Estimates from a network trained on simulations for possibly hypothetical materials (not calculations)

Crystal & Space group & System & Functional & Result \\
\hline
orthorhombic Ce$_2$Pt$_4$Zn$_3$ & Cmce & (041) surface & ML-RPBE & DFT (RPBE) adsorption energy for C* 2.90 eV \\
orthorhombic CsLiBr$_{14}$ & Cmcm & (110) surface & ML-RPBE & DFT (RPBE) adsorption energy for N* 2.34 eV \\
trigonal KMg$_3$Al$_8$ & P3m1 & (11$\bar{2}$1) surface & ML-RPBE & DFT (RPBE) adsorption energy for O* -1.83 eV \\
AuAl2 & Fm-3m & (110) surface & ML-RPBE & energy of adsorption of OH (GGA-RPBE) -1.19 eV \\